Estimates, from a fitted model

Columns: ML-estimated band gap [eV]; ML-estimated highest zone-center phonon frequency [THz]; ML-estimated relative permittivity; ML-estimated volume per atom [Å^3]; ML-estimated point of fusion [K]
CdBr₀.₁Cl₁.₉, 5.74 7.09 8.2 25.3 845
osmium tetrabromide (OsBr₄) (Cmmm, no. 65), 1.20 8.80 5.9 29.1 508
TmAgTe₁.₃Se₀.₇, 1.27 5.48 16.5 27.0 1356
Tl₂Hg₃Se₀.₄S₃.₆, 1.83 10.2 31.2 25.6 797
Sr₀.₀₉₆Cu₁.₈₂₄O₀.₉₆Br₀.₁₂, 2.10 18.1 9.2 13.82 1272
Cr₃Sr₉Si₂O₂₂, 2.11 30.5 10.8 14.76 1652
Na₄Zn₃P₃In₅S₂₀, 3.17 16.1 9.3 23.3 1034
NaYTiO₄ (sodium yttrium titanium oxide), 4.03 23.7 31.7 12.43 1809